Approximate values: calculated results with some random noise added.

Property: Schottky barrier Φp; system: the antimony (0001)/single-layer hafnium diselenide junction (remark: this method failed a lab check: a barrier's change between two contacts, against spectra); approximate r²SCAN+rVV10 with HSE06 band edges value: 0.70 eV.
The approximate r²SCAN+rVV10 with HSE06 band edges Schottky barrier Φp for NdCuS2 (001) with an YGa2 (0001) overlayer (remark: this method failed a lab check: a barrier's change between two metals on one substrate; 4f levels left out) is about 1.87 eV.
Modelling monolayer GaTe on Pd(111) (remark: this method failed a lab check: a barrier's change between two contacts, against spectra) with approximate r²SCAN+rVV10 with HSE06 band edges, one finds that the Schottky barrier Φp is about 1.0 eV.
For reference, the approximate r²SCAN with HSE06 band edges Schottky barrier Φp for AlGaAs2 (110) covered by AuSn (remark: this method failed its lab check) is about 0.8 eV.
At the approximate r²SCAN+rVV10 with HSE06 band edges level, the Schottky barrier Φp for calcium hexafluoroplatinate (01-12) with a Sb2Te (0001) overlayer (remark: this method failed a lab check: a barrier's change between two metals on one substrate) is about 3.50 eV.
The table lists the approximate r²SCAN+rVV10 with HSE06 band edges Schottky barrier Φp for cubic zirconia (111) with a LaZn5 (0001) overlayer (remark: this method failed a lab check: a barrier's change between two metals on one substrate) as 4.19 eV.
The approximate r²SCAN with hybrid band edges number for the ΔEv (barrier for holes from GaN into Hf0.6La0.4O1.54N0.17) of amorphous Hf0.6La0.4O1.54N0.17 on GaN (remark: a learned potential made the glass) is -0.05 eV.
With approximate r²SCAN with HSE06 band edges, the Schottky barrier Φp for HfGa3 on ZnSe(110) (remark: this method failed its lab check) is about 1.45 eV.
Approximate r²SCAN with hybrid band edges puts the ΔEv (barrier for holes from GaN into Si0.5Sm0.5O1.27N0.32) for the gallium nitride/a-Si0.5Sm0.5O1.27N0.32 interface (remark: a learned potential made the glass; 4f levels left out) at 0.34 eV.
Approximate r²SCAN with HSE06 band edges predicts the Schottky barrier Φp for Ta on CdSe(10-10) (remark: this method failed a lab check: a barrier's change between two contacts on one III–V crystal; this method failed a lab check: a barrier's change between two nitrides or other such compounds on Si or Ge) to be about 1.83 eV.
With approximate r²SCAN+rVV10 with HSE06 band edges, the Schottky barrier Φp for Ba3As14 (010) with a sodium (110) overlayer (remark: this method failed a lab check: a barrier's change between two metals on one substrate) is about 1.55 eV.
